Machine-learning estimates, not calculations

Formula & Theory & Remark & W$_{sep}$ [J/m2] \\
\hline
Fm$\bar{3}$m Ag (100)/P$\bar{4}$m2 InGaSb$_2$ (100) [zincblende (110)] junction & surrogate r²SCAN+rVV10 & this method failed a lab check: work of separation & 1.18 \\
Fm$\bar{3}$m LiBr (100)/I$\bar{4}$2m Cu$_2$CdSiTe$_4$ (103) junction & surrogate r²SCAN+rVV10 & - & 0.21 \\
lanthanum chromite (100) (Pnma)/zirconium triselenide (001) (P21/m) interface & surrogate r²SCAN+rVV10 & - & 0.43 \\
I4/mcm CoSn$_2$ (101)/Fm$\bar{3}$m CaSe (100) junction & surrogate r²SCAN+rVV10 & this method failed a lab check: work of separation & 0.42 \\